Approximate values from a learned model for known or invented materials

Calculations on AlAu2Y2 [P4/mbm, tetragonal] with ML-r2SCAN yield a reflectance (dip in reflectance) of 44.5 %.
With ML-r2SCAN, we obtain for InAg6 [Fm-3m] a reflectance (dip in reflectance) of 55.8 %.
Calculations on HfAu2Sr2 [P4/mbm, tetragonal] with ML-r2SCAN yield a reflectance (dip in reflectance) of 49.7 %.
Calculations on ZrCu3Ca2Si4 [P-4m2, tetragonal] with ML-r2SCAN yield a reflectance (dip in reflectance) of 45.6 %.
With ML-r2SCAN, we obtain for YMgAlGe2 [P3m1] a reflectance (dip in reflectance) of 44.3 %.
With ML-r2SCAN, we obtain for Hf3ScSi4 [Pmm2, orthorhombic] a reflectance (dip in reflectance) of 43.6 %.
Calculations on MoMg22 [Fd-3m] with ML-r2SCAN yield a reflectance (dip in reflectance) of 77.4 %.
With ML-r2SCAN, we obtain for ytterbium hexaboride [Pm-3m, cubic] a reflectance (dip in reflectance) of 16.0 %.
Calculations on Sc6CaAs2 [P-62m] with ML-r2SCAN yield a reflectance (dip in reflectance) of 34.0 %.
With ML-r2SCAN, we obtain for Al47PbSi16 [I4/mmm] a reflectance (dip in reflectance) of 77.4 %.
With ML-r2SCAN, we obtain for WTa10 [C2/m, monoclinic] a reflectance (dip in reflectance) of 40.2 %.
Calculations on MgTi [P4/nmm, tetragonal] with ML-r2SCAN yield a reflectance (dip in reflectance) of 58.5 %.
With ML-r2SCAN, we obtain for Y4Ag3Al [P4/mmm] a reflectance (dip in reflectance) of 40.7 %.
Calculations on TlYB [P-6m2, hexagonal] with ML-r2SCAN yield a reflectance (dip in reflectance) of 42.5 %.
With ML-r2SCAN+rVV10, we obtain for Bi4Ni6In2S15 [P4/mmm, tetragonal] a reflectance (dip in reflectance) of 36.4 %.
Calculations on Al12Zr3Sc [P4/mmm, tetragonal] with ML-r2SCAN yield a reflectance (dip in reflectance) of 47.3 %.
Calculations on LaAlCoIr5Au3 [Pmmm] with ML-r2SCAN yield a reflectance (dip in reflectance) of 54.8 %.
With ML-r2SCAN, we obtain for Ga3BiIn [Pm-3m] a reflectance (dip in reflectance) of 79.2 %.
Calculations on Hf6Mg6Sc5B6Pd6Ru15 [P4/mbm, tetragonal] with ML-r2SCAN yield a reflectance (dip in reflectance) of 46.0 %.
Calculations on Sn7AgMgSb3Se22 [Cm, monoclinic] with ML-r2SCAN yield a reflectance (dip in reflectance) of 29.4 %.
With ML-r2SCAN, we obtain for Ag11Zn12Al8Y3Ba2 [R-3m, rhombohedral] a reflectance (dip in reflectance) of 57.5 %.
Calculations on V3AsSe3 [P63/m, hexagonal] with ML-r2SCAN yield a reflectance (dip in reflectance) of 31.5 %.
With ML-r2SCAN, we obtain for CaGaSeO5 [C2/c] a reflectance (dip in reflectance) of 4.9 %.
With ML-r2SCAN, we obtain for MgCo6Si6 [Fm-3m] a reflectance (dip in reflectance) of 36.2 %.